Machine-learning estimates, not calculations

Compound; Functional; Remark; Work of separation [J m⁻²]
Ag(111)/MoB2(10−14) stack; estimated r²SCAN+rVV10; this method has passed no lab check, and failed one on pairs that react; 2.29
Pnma CoB(210)/F-43m InSb(110) junction; estimated r²SCAN+rVV10; this method failed a lab check: work of separation; 1.46
P6/mmm BaAg5(0001)/Fm-3m Pb(100) junction; estimated r²SCAN+rVV10; -; 1.28
Im-3m Na(110)/R-3 Ba2BiSbO6(10-14) junction; estimated r²SCAN+rVV10; this method failed a lab check: work of separation; 1.03
Pnnm RuAs2(101)/Fd-3m Si(100) junction; estimated r²SCAN+rVV10; -; 2.29
Fm-3m Ag(100)/Pbcn Mo2C(111) junction; estimated r²SCAN+rVV10; -; 2.53
P2/c MgWO4(010)/R-3m TlSbTe2(0001) junction; estimated r²SCAN+rVV10; -; 0.22
Im-3m Mo(110) on Pnnm FeAs2(001); estimated r²SCAN+rVV10; this method failed a lab check: work of separation; 3.74
Pm-3n V3Sn(110)/Pm-3m YPt3(111) junction; estimated r²SCAN+rVV10; -; 4.67
I4/mmm Y2BiO2(001)/Pm-3m TaIr3(111) junction; estimated r²SCAN+rVV10; -; 3.08
Pnnm CrB4(001)/Fm-3m Ar(111) junction; estimated r²SCAN+rVV10; this method failed a lab check: work of separation; 0.26
Fm-3m SrO(100)/C2/m AlNbO4(20-1) junction; estimated r²SCAN+rVV10; -; 1.24
P6/mmm FeSn(0001)/Fd-3m TiW(111) [bcc (111)] junction; estimated r²SCAN+rVV10; -; 4.13
Ca(111)/LiF(110) stack; estimated r²SCAN+rVV10; this method failed a lab check: a work of adhesion's change between two substrates; 0.59
P-6m2 WC(10-11) on Fddd Ag2SO4(001); estimated r²SCAN+rVV10; this method failed a lab check: work of separation; 2.23
Fm-3m BaF2(110) on Pm-3m LaAlO3(110); estimated r²SCAN+rVV10; -; 0.88